ZnGa₂GeO₆ (ML-estimated melting point: 1496 kelvins)
Na₄BaO₃ (ML-estimated melting point: 1328 kelvins)
Sr₃Al₂ (ML-estimated melting point: 861 kelvins)
SbSF (ML-estimated melting point: 633 kelvins)
Sr₂W (ML-estimated melting point: 1145 kelvins)